ML-r2SCAN meta-GGA predicts that trigonal LaMgRh<sub>2</sub>Zn<sub>2</sub> (space group #164) has an elastic constant (C11) of 158 GPa. ML-r2SCAN meta-GGA gives monoclinic Ba<sub>3</sub>Co<sub>2</sub>Sn<sub>4</sub> (space group #12) an elastic constant (C11) of 70 GPa. ML-r2SCAN+rVV10 gives hexagonal Lu<sub>10</sub>Bi<sub>3</sub>Sb<sub>3</sub> (space group #189) an elastic constant (C11) of 139 GPa. ML-r2SCAN meta-GGA predicts that cubic MoNi<sub>4</sub>Rh (space group #216) has an elastic constant (C11) of 415 GPa. ML-r2SCAN meta-GGA gives triclinic RaZn<sub>2</sub>(PO<sub>4</sub>)<sub>2</sub> (space group #2) an elastic constant (C11) of 96 GPa. ML-r2SCAN meta-GGA gives LaRhIrGe2 (space group P4/nmm) an elastic constant (C11) of 218 GPa. ML-r2SCAN meta-GGA predicts that cubic InGa<sub>2</sub>Sn<sub>3</sub> (space group #224) has an elastic constant (C11) of 63 GPa. ML-r2SCAN meta-GGA predicts that Ti3AsS3 (space group P63/m) has an elastic constant (C11) of 118 GPa. ML-r2SCAN meta-GGA gives orthorhombic VCoRuIr (space group #47) an elastic constant (C11) of 394 GPa. ML-r2SCAN meta-GGA predicts that orthorhombic titanium monotelluride (space group #62) has an elastic constant (C11) of 112 GPa. ML-r2SCAN meta-GGA predicts that rhombohedral TmW<sub>6</sub>S<sub>8</sub> (space group #148) has an elastic constant (C11) of 160 GPa. ML-r2SCAN meta-GGA predicts that hexagonal MgTa<sub>3</sub>S<sub>6</sub> (space group #182) has an elastic constant (C11) of 215 GPa. ML-r2SCAN meta-GGA predicts that Co3AuAl6 (space group R-3m) has an elastic constant (C11) of 258 GPa. ML-r2SCAN meta-GGA gives tetragonal Ca<sub>2</sub>MnZn<sub>3</sub>As<sub>4</sub> (space group #115) an elastic constant (C11) of 111 GPa. ML-r2SCAN meta-GGA predicts that rhombohedral Ba<sub>6</sub>PrAlAg<sub>3</sub>Pt<sub>3</sub> (space group #166) has an elastic constant (C11) of 48 GPa. ML-r2SCAN meta-GGA gives CaCd2CuIr6Ru (space group P2) an elastic constant (C11) of 324 GPa. ML-r2SCAN meta-GGA gives Ti9Al14Fe3 (space group R-3m) an elastic constant (C11) of 248 GPa. ML-r2SCAN meta-GGA gives trigonal BaScHf<sub>2</sub>Ga<sub>2</sub> (space group #164) an elastic constant (C11) of 134 GPa. ML-r2SCAN+rVV10 predicts that tetragonal AgHgMnSnSe<sub>4</sub> (space group #82) has an elastic constant (C11) of 55 GPa. ML-r2SCAN meta-GGA gives tetragonal ZrNi<sub>4</sub>Al<sub>8</sub> (space group #139) an elastic constant (C11) of 300 GPa. ML-r2SCAN meta-GGA gives monoclinic CaLa<sub>3</sub>Al<sub>6</sub>Zn<sub>2</sub> (space group #5) an elastic constant (C11) of 123 GPa. ML-r2SCAN+rVV10 predicts that K6MnSe4 (space group P63mc) has an elastic constant (C11) of 40 GPa. ML-r2SCAN meta-GGA gives tetragonal YZn<sub>6</sub>Ga<sub>2</sub> (space group #123) an elastic constant (C11) of 149 GPa. ML-r2SCAN meta-GGA predicts that tetragonal Ca<sub>6</sub>NiZnO<sub>8</sub> (space group #123) has an elastic constant (C11) of 240 GPa. ML-r2SCAN meta-GGA gives CaCd3Rh4 (space group R-3m) an elastic constant (C11) of 207 GPa. ML-r2SCAN meta-GGA predicts that tetragonal CoIn<sub>3</sub>Cr<sub>2</sub> (space group #123) has an elastic constant (C11) of 129 GPa. ML-r2SCAN+rVV10 gives C11H15NO2 (space group P21) an elastic constant (C11) of 20 GPa. ML-r2SCAN meta-GGA predicts that orthorhombic CaLaMg<sub>10</sub> (space group #47) has an elastic constant (C11) of 69 GPa. ML-r2SCAN meta-GGA gives tetragonal CaAg<sub>8</sub>Zn<sub>4</sub> (space group #139) an elastic constant (C11) of 135 GPa. ML-r2SCAN meta-GGA gives monoclinic Ba<sub>3</sub>Mg<sub>2</sub>Ca<sub>4</sub> (space group #12) an elastic constant (C11) of 22 GPa. ML-r2SCAN meta-GGA predicts that In4Cu3Ag3Pd (space group I4/mmm) has an elastic constant (C11) of 125 GPa. ML-r2SCAN meta-GGA predicts that Nb7Al4VGa14Cu2 (space group P1) has an elastic constant (C11) of 256 GPa.